- AgCo<sub>2</sub>MgLa<sub>7</sub>Ge<sub>2</sub> (No. 139): ML-r²SCAN energy of formation -0.35 eV/atom
- RhTi<sub>3</sub>C<sub>2</sub> (No. 166): ML-vdW-DF-cx energy of formation -0.84 eV/atom
- Na<sub>3</sub>K<sub>20</sub>I<sub>9</sub>O<sub>10</sub> (No. 139): ML-r²SCAN energy of formation -1.45 eV/atom
- C<sub>4</sub>H<sub>14</sub>Ga<sub>2</sub>N<sub>2</sub>Se<sub>5</sub> (No. 15): ML-r2SCAN+rVV10 energy of formation -0.30 eV/atom